{"compound": "glassy Nb–Hf–P (78 at.% Nb, 5 at.% Hf and 17 at.% P)", "method": "ML-r²SCAN", "remark": "a learned potential made the glass", "density ρ [g/cm3]": 8.1}